Surrogate-model predictions

We ran estimated r2SCAN meta-GGA on interstitial F (Fᵢ) diffusion in tetragonal SrTiO₃ (q=+1) and found that its migration barrier is 1.74 eV.
When Pt migration by the interstitial mechanism in BAs [F-43m] (zinc-blende, charge 0) is calculated with ML-estimated r2SCAN meta-GGA, the migration barrier is 1.3 eV.